# Estimates from a network trained on simulations (not simulated directly)

We ran ML-DFT-r2SCAN on Ca7Zn3Ir6Pt11Au2 (space group Cmc21) and found that its stiffness matrix element C66 is 54.7 GPa. We ran ML-DFT-r2SCAN on Rh5InP (space group P4/mmm) and found that its lateral contraction ratio ν is 0.329. When Ca3Sn2 (space group P4/mbm) is calculated with ML-DFT-r2SCAN, the real part of the dielectric constant at a wavelength of 633 nm is 4.0. When amorphous Hf84Sc16 oxynitride with 36% N is calculated with ML-r2SCAN+rVV10 (remark: a learned potential made the glass), the average cation coordination is 5.96.